Predictions of a model fitted to DFT for possibly hypothetical materials

We ran ML-r2SCAN on TiBa$_4$Si$_2$ (Pmm2) and found that its predicted VBM–CBM gap is 0.00 eV. We ran ML-r2SCAN+rVV10 on a neutral vacant phosphorus site in In$_3$LiP$_2$Se$_2$ (P-4m2) (P-rich) and found that its formation enthalpy is 3.00 eV. We ran ML-HSE06 on Ga$_3$P$_2$O$_7$ (Imma) and found that its ε$_∞$ is 3.56. When luberoite (Pt$_5$Se$_4$) is calculated with ML-PBEsol, the bulk resistivity at room temperature is 21.0 micro-ohm cm. We ran ML-r2SCAN+rVV10 on C$_{69}$H$_{31}$ glass (1.914 g/cm3) (remark: a learned potential made the glass) and found that its modulus of elasticity is 152 GPa. When HgZn$_3$S$_4$(102) surface (I-42m) is calculated with ML-r2SCAN+rVV10, the VBM depth below vacuum is 6.22 eV. We ran ML-r2SCAN+rVV10 on the GaSnTe homobilayer (remark: this method failed a lab check) and found that its work of separation is 0.243 J/m^2. When 65SnO$_2$·21SiO$_2$·14MgO glass is calculated with ML-r2SCAN with HSE06's shift (remark: a learned potential made the glass; this method failed a lab check), the predicted E$_g$ (Tauc) is 2.92 eV.